Surrogate-model predictions for real and hypothetical materials.

Task: estimate the ML-r²SCAN result for CHf<sub>3</sub>Pb in #63.
Answer: calculated density 13.3 g/cm^3

Task: estimate the ML-r²SCAN result for Zr4TiSn5 in P4/mmm.
Answer: calculated density 7.51 g/cm^3

Q: What does ML-r²SCAN give for Ga<sub>2</sub>SnZr<sub>5</sub> in #140?
A: The calculated density is 7.03 g/cm^3.

Q: What does ML-HSE06+D3 give for Au<sub>2</sub>GeHgS<sub>2</sub>Se<sub>2</sub> in #5?
A: The calculated density is 8.05 g/cm^3.

Q: What does ML-r2SCAN+rVV10 give for Cu<sub>2</sub>Pt in #227?
A: The calculated density is 14.1 g/cm^3.

Q: What does ML-r2SCAN+rVV10 give for Cl<sub>7</sub>PRb<sub>2</sub> in #225?
A: The calculated density is 2.81 g/cm^3.

Task: estimate the ML-r2SCAN+rVV10 result for Ni3P2S8 in P-3m1.
Answer: calculated density 3.04 g/cm^3

Task: estimate the ML-r²SCAN result for Na<sub>4</sub>O<sub>7</sub>V<sub>2</sub> in #19.
Answer: calculated density 2.74 g/cm^3